Machine-learning estimates, not calculations

HfZrO4 in Pc, nearest-neighbor pair of a Fe_i interstitial and a Sb_Hf substitution, an ordered alloy
functional: ML-HSE06
neutral complex dissociation energy: 0.6 eV

cubic Sc2O3 in Ia-3, Re on the Sc site next to Zr replacing a Sc atom
functional: ML-HSE06
remark: shallow levels aren't counted
ε(+1/0) − E_V: 4.75 eV

wurtzite AlN in P63mc, complex of Lu replacing an Al atom and Y on the Al site
functional: ML-estimated HSE06
energy lowering upon pairing, Lu_Al(0) + Y_Al(0) → Lu_Al–Y_Al(0): -0.11 eV

hexagonal La2O3, P interstitial [+3]
functional: ML-predicted r2SCAN
rate-limiting migration barrier: 1.85 eV

InGaZnO4 in P2/m, Zr_In substitutional defect and Mg occupying one Zn site on neighbouring sites, an ordered alloy
functional: ML-HSE06
pair binding energy at total charge +1: 0.06 eV

beta-Si3N4 in P63/m, complex of B on the Si site and a N_i interstitial
functional: ML-estimated HSE06
E_B (neutral): 2.88 eV

h-BN in P63/mmc, interstitial Mn with the V_N defect as its nearest neighbour
functional: estimated HSE06
binding energy (attraction positive) for v_N(+1) + Mn_i(+1) → v_N–Mn_i(+2): 1.21 eV

quartz (SiO2) in P3221, trigonal, complex formed by interstitial vanadium and interstitial N
functional: ML-estimated DFT-HSE06
remark: shallow levels aren't counted
E(0/-) - E_VBM: 7.12 eV

zinc-blende ZnSe in F-43m, vacancy of Zn next to interstitial F
functional: surrogate HSE06
remark: shallow levels aren't counted
CBM-referenced depth of ε(-2/-3): 0.79 eV

LaAlO3 in R-3c, Au interstitial in charge state +2, rhombohedral
functional: ML-estimated r2SCAN
migration energy: 1.86 eV

monoclinic ZrO2, Cl_O-K_i complex
functional: estimated HSE06
neutral complex dissociation energy: 0.56 eV

romarchite (SnO), indium at the tin position adjacent to interstitial vanadium
functional: ML-predicted HSE06 hybrid DFT
remark: shallow levels aren't counted
charge-state transition level (+/2+) under the CBM: 0.03 eV

hafnon, HfSiO4, Be at a site normally held by Si in the first coordination shell of one Ta atom in place of a host Si atom
functional: ML-predicted HSE06
remark: shallow levels aren't counted
location of ε(-2/-3) above the valence band edge: 6.56 eV

SiC in F-43m, Re hopping via vacancies, 3C, on C's site, paired with a vacancy of C, charge 0
functional: estimated HSE06
kinetic barrier to long-range diffusion: 5.03 eV

ZnTe in F-43m, Nb in interstitial configuration in the +2 charge state, zinc-blende
functional: ML-estimated r2SCAN
activation energy for migration: 1.42 eV

cubic diamond (C), interstitial C atom adjacent to a single O interstitial
functional: surrogate HSE06
remark: shallow levels aren't counted
energy of the +1/0 transition below the conduction band bottom: 4.07 eV

c-Si, Si vacancy beside Ag replacing a Si atom
functional: ML-HSE06
binding energy when E_F lies at the valence band's top: 2.77 eV

ferroelectric orthorhombic HfO2, Cd occupying one Hf site in the first coordination shell of a vacancy left by a missing O atom
functional: ML-estimated HSE06
defect-pair binding energy for Cd_Hf(-2) + v_O(-2) → Cd_Hf–v_O(-4): 0.47 eV

germanium, K_i interstitial beside a Cl atom at an interstitial site
functional: surrogate HSE06
defect-pair binding energy for Cl_i(+1) + K_i(+1) → Cl_i–K_i(+2): 0.05 eV

α-GaN, complex of a V_N vacancy and a Na_i interstitial
functional: ML-estimated HSE06
binding energy (positive if they attract) (v_N(-1) + Na_i(+1) → v_N–Na_i(0)): 1.22 eV

B4 ZnO, As atom occupying a Zn site paired with O on the Zn site
functional: ML-HSE06
remark: shallow levels aren't counted
transition level above valence band (+1/0): 2.05 eV

bulk 2H-MoS2, complex of lutetium in place of one molybdenum atom and a scandium atom occupying a molybdenum site
functional: ML-HSE06
remark: shallow levels aren't counted
transition level above valence band (-1/-2): 0.43 eV

In2O3 in Ia-3, interstitially diffusing Ta [+2], bixbyite
functional: ML-HSE06
migration barrier: 1.74 eV

beta-Ga2O3 in C2/m, substitutional Y on the Ga sublattice beside a Si_Ga substitution
functional: ML-predicted HSE06
pair binding energy (Si_Ga(+1) + Y_Ga(0) → Si_Ga–Y_Ga(+1)): 0.1 eV

rutile SnO2, interstitial Cu atom directly beside a single Si atom replacing Sn
functional: ML-HSE06
remark: shallow levels aren't counted
position of the +2/+1 level above the VBM: 1.71 eV

zincblende cadmium telluride in #216, interstitial vanadium diffusion, +1 charge state
functional: surrogate r²SCAN
migration barrier: 0.78 eV

zinc-blende InP, Zn_In-Co_i pair
functional: ML-predicted HSE06
binding energy with pair and constituents neutral: 1.88 eV

zinc-blende GaAs, N on the As sublattice with Hf on the Ga sublattice as its nearest neighbour
functional: ML-HSE06
Fermi-level-dependent binding energy at mid-gap: 0.26 eV

2H-WSe2 in P63/mmc, Cd on the W site next to a Li_i interstitial
functional: estimated HSE06
fixed-charge binding energy (q = -1): 0.95 eV

GaSb in F-43m, 0 state of interstitial B atoms, zinc-blende
functional: ML-predicted r2SCAN
long-range migration barrier: 0.57 eV

α-Al2O3, nearest-neighbour pair of the Ga_O substitutional defect and Sr at a site normally held by Al
functional: surrogate HSE06
remark: shallow levels aren't counted
0/-1 level relative to the VBM: 4.35 eV

CaF2 in Fm-3m, S_F substitution next to substitutional Sc on the Ca sublattice
functional: surrogate HSE06
binding energy associated with S_F(-1) + Sc_Ca(-1) → S_F–Sc_Ca(-2): 0.3 eV